Machine-learning estimates for materials that may not exist (not simulated directly)

ML-r²SCAN+U run on MnWO₃(SeO₃)·H₂O (P1̄, No. 2) finished: effective mass of holes = 11.7 m₀
ML-r2SCAN meta-GGA run on Al₁₂.₅Si₁₁.₁Ta₇.₆Y₃.₅O₆₅.₃ glass (remark: a learned potential made the glass) finished: formation energy = -3.07 eV/atom
ML-r2SCAN meta-GGA run on SrPb₂GeN₂ (P1̄, No. 2) finished: E_form = -0.30 eV/atom
ML-r²SCAN+rVV10 with HSE06 band edges run on rhombohedral LaAlO₃(0001) on NaRhO₂(0001) finished: valence-band offset (LaAlO₃ minus NaRhO₂) = -2.37 eV
ML-r2SCAN meta-GGA run on SrAl₂Si₂O₇F₂ (Pnma, No. 62), neutral V_F, F-rich finished: ΔE_f = 7.17 eV
ML-r²SCAN+rVV10 run on bilayer black P (remark: this method failed a lab check) finished: W_sep = 0.374 J/m^2
ML-r2SCAN meta-GGA run on Co₂Bi₂AsPN₂ (Cmmm, No. 65) finished: E_form = -0.02 eV/atom
ML-r2SCAN meta-GGA run on Ge(ClO₃)₄ (P1̄, No. 2) finished: electron effective mass m* = 2.51 m₀
ML-r²SCAN+rVV10 with HSE06 band edges run on InGaSb₂(100) [zincblende (110)] on BaGeO₃(001) finished: valence-band offset (InGaSb₂ minus BaGeO₃) = 3.73 eV
ML-r²SCAN+rVV10 run on Ni₃B(010) on top of Nb₂O₅(111) (remark: this method failed a lab check) finished: ideal work of separation = 1.93 J/m^2
ML-r2SCAN meta-GGA run on W (Pm-3n), dilute Y solute finished: dissolution energy from the elemental solute = 2.91 eV
ML-r²SCAN+rVV10 with HSE06 band edges run on ZrSe₂(0001) with an YGa₂(101̄1) overlayer (remark: this method failed a lab check) finished: Schottky barrier height for electrons = 0.16 eV
ML-HSE06 hybrid DFT run on LiMgF₃ (R3c, No. 161), (112̄0) face, from the bulk band edges finished: ionisation energy = 10.97 eV
ML-r2SCAN meta-GGA run on KPtBi (P2₁3, No. 198) finished: compression modulus = 41.8 GPa
ML-HSE06 hybrid DFT run on Ca₈LuMn₁₅Sb₁₆ (P3m1, No. 156) finished: estimated band-gap energy = 0.56 eV
ML-r2SCAN meta-GGA run on Sr₄CdAsRhO₉ (P2₁/c, No. 14) finished: ε_s = 16.7
ML-r2SCAN meta-GGA run on Bi₃Ni/a-HfSiO₄ gate stack (remark: a learned potential made the glass; this method failed a lab check) finished: eWF = 4.45 eV
ML-r2SCAN meta-GGA run on LaGeO₃Br (C2/m, No. 12), (001) face finished: ionisation energy = 7.60 eV
ML-r²SCAN+rVV10 run on La2HfSe5 (Pnma), (110) surface finished: ionisation energy = 5.29 eV
ML-r2SCAN meta-GGA run on BaCu4S4 (I4/m) finished: compression modulus = 71 GPa
ML-r²SCAN with HSE06 band edges run on AsP₃W₄O₂₂ (P6₃/mmc, No. 194), Hᵢ (remark: further charges may be stable) finished: (+/0) CTL above the VBM = 2.62 eV
ML-r²SCAN+rVV10 with HSE06 band edges run on RuSi(100) with a Ta₃Al₂C(100) overlayer (remark: this method failed a lab check) finished: Schottky barrier height for electrons = 0.40 eV
ML-HSE06 + SOC run on Al0.1875Ga0.8125As0.0625P0.9375/ZnS0.8125Te0.1875 on Ge(110) (remark: this method failed a lab check) finished: valence-band offset (Al₀.₁₈₇₅Ga₀.₈₁₂₅As₀.₀₆₂₅P₀.₉₃₇₅ minus ZnS₀.₈₁₂₅Te₀.₁₈₇₅) = 0.44 eV
ML-r²SCAN+rVV10 run on TiAlN₂(001) [rock salt (100)] on top of La₂O₂Se(0001) (remark: this method failed a lab check) finished: ideal work of separation = 1.42 J/m^2